Machine-learning estimates, not calculations

ferroelectric orthorhombic HfO2, B on the Hf site paired with Ta on the Hf site by estimated hybrid DFT (HSE06) (remark: shallow levels aren't counted) => (0/-1) level relative to the valence band maximum 4.92 eV
3C-SiC [F-43m, cubic], In on the C site paired with Se on the C site by ML-predicted hybrid DFT (HSE06) => complex binding energy (positive if bound) for Fermi level at the conduction band minimum 0.68 eV
sapphire (Al2O3), Hf on the Al site paired with an interstitial Cu atom by estimated hybrid DFT (HSE06) => complex binding energy (positive if bound) for Fermi level in the middle of the gap -0.07 eV